Approximate values from a learned model for materials that may not exist (not calculations)

Within ML-r2SCAN meta-GGA, orthorhombic Cr6 Ge6 Sc1 (Amm2) is found to have a modulus of rigidity (G) of 85 GPa. Zr24Se7S40O (Pmn21) was studied in ML-r2SCAN meta-GGA, where its heat of formation equals -1.8 eV atom⁻¹. Within ML-r²SCAN+rVV10, RbYSe2 (R-3m) is found to have an estimated band gap of 2.3 eV. monoclinic K3 Ni3 O8 P1 (Cc) was studied in ML-r2SCAN meta-GGA, where its heat of formation equals -1.7 eV atom⁻¹. Within ML-r2SCAN meta-GGA, the a-SiO2/a-HfO2 interface with Ho–Dy oxide interlayer (cation ratio 75:25) (remark: a learned potential made the glass; this method failed a lab check; the HfO2 is largely crystalline) is found to have a ΔVT of -0.35 V. Within ML-r2SCAN meta-GGA, monoclinic ordered Hf0.25Zr0.75Mo2O8 (C2) is found to have an electronic part of the relative permittivity (εel) of 4.1. Within ML-r²SCAN+rVV10, rhombohedral LaAlO3(11-20) grown on Ba3W2O9(01-12) (remark: this method failed a lab check) is found to have an ideal work of separation (W_sep) of 1.1 J m-2. trigonal Cd7 H1 (P-3m1) was studied in ML-r²SCAN+rVV10, where its heat of formation equals 0.0 eV atom⁻¹.